Note: every value here is a machine-learned estimate of the named method's result; none was calculated or measured. Some random noise has been added.

The predicted segregation energy (dopant energy at the best interface site minus that inside the semiconductor) for amorphous Al0.6Nd0.4O1.5 on Si(001) with Al occupying one Si site at the interface (remark: an idealized interface; a learned potential made the glass), using surrogate r2SCAN, is -1.1 eV.
The surrogate r2SCAN prediction for the segregation energy (energy change on moving the dopant from inside the semiconductor to its most stable interface site) of an interstitial W atom at the interface between MoSi2 and Ge(111) (remark: an idealized interface) is -3.66 eV.
Property: interface segregation energy (lowest-energy interface site minus semiconductor bulk site); system: an extra Co atom between lattice sites at the junction of Ta3Sn (relaxed from COD 4123983) and Si(111) (remark: an idealized interface); surrogate r2SCAN value: -2.5 eV.
Evaluating the segregation energy for a single Ag interstitial where YGe meets Si(111) (remark: an idealized interface) with surrogate r2SCAN gives about -1.4 eV.
Evaluating the best-site segregation energy for one Co atom in an interstitial position placed at the PtGe-on-Si(001) interface (remark: an idealized interface) with surrogate r2SCAN gives -1.4 eV.
Within surrogate r2SCAN, the solute segregation energy (energy with the dopant at its preferred interface site less that with it in the semiconductor) for the Mg/Si(001) heterointerface hosting the Pt_i defect (remark: an idealized interface) comes to about -2.4 eV.
Q: What is the surrogate r2SCAN segregation energy per atom (most stable interface position minus a position inside the semiconductor) for an interstitial Ti atom at the Pt3In (relaxed from COD 9009698)/Si(110) interface (remark: an idealized interface)? A: -2.0 eV.
The table lists the surrogate r2SCAN segregation energy for a substitutional Sb atom at the interface of Mg2La on Si(111) (remark: an idealized interface) as about -1.7 eV.
The surrogate r2SCAN interface segregation energy for one Ta atom in an interstitial position at the interface between WGe2 and Si(001) (remark: an idealized interface) is -2.0 eV.
Surrogate r2SCAN | an interface between ReSi and Si(111) containing N at an interstitial site (remark: an idealized interface) | segregation energy (negative when the best interface site is more stable than a site inside the semiconductor) | -1.09 eV
Modelling the Se-on-Si substitution placed at the Zr2Si-on-Si(111) interface (remark: an idealized interface) with surrogate r2SCAN, one finds that the energy of segregation (dopant at the optimal interface site minus dopant in the semiconductor) is -2.4 eV.
As for Se substituting for Si at the interface that Si(111) forms with Mg (remark: an idealized interface), the segregation energy (dopant energy at the best interface site minus that inside the semiconductor) with surrogate r2SCAN comes out at about -2.81 eV.
Based on surrogate r2SCAN, the dopant segregation energy (positive if the dopant prefers the semiconductor interior to every interface site) for Sr on SiGe(001) with P on the Si sublattice at the interface (remark: an idealized interface) is estimated at -2.25 eV.
The short answer is that the surrogate r2SCAN best-site segregation energy for the Cl_i defect in the interfacial region of TiAl/SiGe(110) (remark: an idealized interface) is about -3.08 eV.
As for the Ti interstitial at the buried interface of ScGa2-covered Si(001) (remark: an idealized interface), the segregation energy per atom (most stable interface position minus a position inside the semiconductor) with surrogate r2SCAN comes out at about -1.1 eV.
Modelling the N_i defect where VCoSi (relaxed from COD 8102916) meets Si(111) (remark: an idealized interface) with surrogate r2SCAN, one finds that the bulk-to-interface segregation energy is -1.4 eV.
With exchange and correlation described by surrogate r2SCAN, the dopant segregation energy for a single Al interstitial placed at the Pt-on-Ge(111) interface (remark: an idealized interface) is -4.0 eV.
